Properties predicted by machine learning (not first-principles results)

[ML-PBEsol+U] tetragonal ZnTe2O4 [I4_1/a, no. 88]: birefringence = 0.223
[ML-HSE] BiAlSO6 [P312]: birefringence = 0.024
[ML-HSE] NaCoCrF6 [P-31c]: birefringence = 0.097
[ML-HSE] SrMg3SiO11 [P-1]: birefringence = 0.063
[ML-r²SCAN] orthorhombic KLi3ThO4 [Pnma, no. 62]: birefringence = 0.047
[ML-HSE] orthorhombic Ba3Ca5Zn4Ni3F30 [Imma, no. 74]: birefringence = 0.009
[ML-r²SCAN and r²SCAN+rVV10] monoclinic Mg2TeS [Cm, no. 8]: birefringence = 0.020
[ML-HSE] monoclinic C7H8N2S [P2_1/c, no. 14]: birefringence = 0.300
[ML-HSE] orthorhombic SrFe2Cu2Bi2O9 [Cmmm, no. 65]: birefringence = 0.143
[ML-HSE] rhombohedral Zn3GaSc6PO12 [R3m, no. 160]: birefringence = 0.038
[ML-r²SCAN and r²SCAN+rVV10] triclinic K2TiS3 [P-1, no. 2]: birefringence = 0.430
[ML-r²SCAN and r²SCAN+rVV10] Na6V3TcSe8S4 [P212121]: birefringence = 0.389
[ML-r²SCAN and r²SCAN+rVV10] rhombohedral CaYPSe [R3m, no. 160]: birefringence = 0.141
[ML-HSE] tetragonal ScSiGe5N9 [I4/m, no. 87]: birefringence = 0.034
[ML-r²SCAN] triclinic Cs16W7O29 [P1, no. 1]: birefringence = 0.010
[ML-r²SCAN and r²SCAN+rVV10] Li2In3AgGe3S12 [I-4]: birefringence = 0.030